Machine-learning estimates for real and hypothetical materials

With ML-HSE06 + SOC, we obtain for Si/Si0.5625Ge0.3125Sn0.125 on Si(001) (remark: this method failed a lab check) an electron barrier from the first layer into the second of 0.08 eV.
Calculations on Ca₂SnPb₂S₅ (#65) with ML-r2SCAN+rVV10 yield an electron effective mass of 0.226 m_e.
Calculations on glassy Ga₂O₃-MgO-SnO₂ (molar ratio 50.4:36.1:13.5) with ML-r2SCAN+rVV10 (remark: a learned potential made the glass) yield a formation energy of -2.17 eV/atom.
With ML-r²SCAN, we obtain for the (100) surface of Zr4CoSi (P4/mcc) a surface energy of 1.92 J/m2.
Calculations on AuSbF₆ (#206) with ML-r²SCAN yield a shear modulus of 5.6 GPa.
With ML-HSE06, we obtain for the (110) face of cryolite-type sodium hexafluoronickelate(III) (from the bulk band edges) an ionization potential of 8.15 eV.
With ML-r2SCAN+rVV10, we obtain for glassy ZrO₂-La₂O₃-BaO (molar ratio 56.8:23.5:19.8) (remark: a learned potential made the glass) a formation energy of -3.64 eV/atom.
Calculations on Ca on Sr's site in Sr3Ca2Si2N6 (P-1) (in the growth that favours it most) with ML-r2SCAN with HSE06 band edges (remark: further charges may be stable) yield a formation energy with Fermi level in mid gap of 0.04 eV.
With an ML model of a learned potential, we obtain for glassy MgO-SiO₂-TiO₂ (molar ratio 59:36:5) a density of 2.78 g/cm³.
With ML-HSE06, we obtain for K₂Hf₃Pd₉P₇ (#174) a predicted band gap of 0.00 eV.
With ML-r²SCAN, we obtain for Ba₃Ga₂Sb₃ (#63) a formation energy of -0.88 eV/atom.
Calculations on P21/c La2SiO5(010) on I-42d CuGaS2(110) with ML-r2SCAN+rVV10 with HSE06 band edges yield a valence offset (film less substrate) of -2.32 eV.
With ML-r²SCAN, we obtain for the a-SiO₂/a-HfO₂ interface with Te–V oxide interlayer (cation ratio 50:50) (remark: a learned potential made the glass; this method failed a lab check; the HfO2 is largely crystalline) a threshold shift of -0.665 V.
With ML-r2SCAN+D3, we obtain for amorphous As54Ge11Ga7Te28 (remark: a learned potential made the glass) a predicted gap without tail states of 1.17 eV.
With ML-r²SCAN, we obtain for CuPd₅Se₈ (#12) a predicted band gap of 0.00 eV.
With ML-RPBE, we obtain for HfGa₇ (100) (#225) an adsorption energy of O by RPBE of -0.33 eV.
With ML-r2SCAN and HSE06, we obtain for Cs₆Zn₉SiS₁₄ (#130) an electronic permittivity of 4.26.
Calculations on LaYSc₂S₄ (010) (#8) with an ML model of the study of adsorption in HSE06 (starting from r2SCAN's structures) yield an adsorption energy of OH by HSE06 of -2.16 eV.
Calculations on Ta₆MoPo₁₁S₃ (0001) (#146) with ML-r2SCAN+rVV10 yield a surface energy of 0.23 J/m2.
Calculations on a neutral O vacancy in RbSbAsHO5 (P-1) (O-rich) with ML-r²SCAN yield a formation energy of 2.06 eV.
With ML-r²SCAN, we obtain for Ba in dilute solid solution in Cu (copper) a heat of solution from its element of 4.31 eV.
Calculations on the Hf₅Sn₃/diamond (111) interface with ML-r2SCAN with HSE06 band edges (remark: this method failed a lab check) yield an electron barrier of 4.02 eV.
With ML-r²SCAN, we obtain for the (031) surface of Er2NbGePt3 (Pnma) a surface energy of 1.57 J/m2.
Calculations on the interface of LaₓBi₁₋ₓScO₃ (x = 0.5) with NaSbO₃ on a (001) KNbO₃ substrate with an ML model of a dielectric-dependent hybrid + SOC (remark: this method failed a lab check) yield a hole barrier from the first layer into the second of 1.40 eV.